- Ca(001) on a MnP-structured NiGe(111) substrate: ML-r2SCAN+rVV10 (remark: this method failed a lab check) work of separation 2.20 J/m²
- NbO5P (Cc, No. 9): ML-r2SCAN+U formation energy -2.72 eV per atom
- Sn4Rb14As7O8F41 (P-1, No. 2): ML-r²SCAN hole mass 21.2 m_e
- two-layer Pb2Se2Te5: ML-r2SCAN+rVV10 (remark: this method failed a lab check) work of separation 0.343 J/m²